Q: What does ML-DFT-r2SCAN give for Mn2Pd6B (P4/mmm)?
A: The absolute spin polarisation at the Fermi level is 30.0 %.

Q: What does ML-DFT-r2SCAN give for Be2OsSc2Si3 (P4/mmm, no. 123)?
A: The absolute spin polarisation at the Fermi level is 2.8 %.

Q: What does ML-DFT-r2SCAN give for VTi2BiO6 (R3, no. 146)?
A: The absolute spin polarisation at the Fermi level is 86.6 %.

Task: estimate the ML-DFT-r2SCAN result for Fe5AlTe2 (I4/mmm).
Answer: absolute spin polarisation at the Fermi level 6.6 %

Task: estimate the ML-DFT-r2SCAN result for Ru8Pd4IrVBr4 (I4/mmm, no. 139).
Answer: absolute spin polarisation at the Fermi level 2.5 %

Q: What does ML-DFT-r2SCAN give for IrY5Te4 (I4/mmm, no. 139)?
A: The absolute spin polarisation at the Fermi level is 3.6 %.

Task: estimate the ML-DFT-r2SCAN result for NiHf2N (Cmcm, no. 63).
Answer: absolute spin polarisation at the Fermi level 5.5 %

Q: What does ML-DFT-PBEsol give for InPt3Mn2 (P-3m1, no. 164)?
A: The absolute spin polarisation at the Fermi level is 1.1 %.